This document contains no calculations or measurements, only machine-learned estimates of what each named method would give. Some random noise has been added.

The predicted binding energy (cost of moving the two defects far apart, all species neutral) for a defect pair in bulk hexagonal BN with the Si-on-N substitution next to interstitial B, using ML-predicted HSE06, is 4.2 eV.
The ML-predicted HSE06 binding energy (separated minus paired, all defects neutral) for a single C interstitial adjacent to Ca occupying one Ge site in rutile GeO2 is about 3.08 eV.
The ML-predicted HSE06 functional places the neutral complex binding energy for the nearest-neighbour configuration of one Fe atom in an interstitial position and Re occupying one Cu site in cuprite Cu2O at 1.99 eV.
For a pair of adjacent defects in monoclinic HfO2 comprising one Na atom in place of a host Hf atom and the Hf vacancy, the binding energy (drop in energy from two distant neutral defects to one neutral pair) expected from ML-predicted HSE06 is -0.1 eV.
We consider Cl at an interstitial site and an extra B atom between lattice sites in adjacent positions in the Al2O3 (C2/m) lattice, for which the ML-predicted HSE06 complex binding energy (sum of the two neutral formation energies minus that of the neutral pair) is about 6.0 eV.
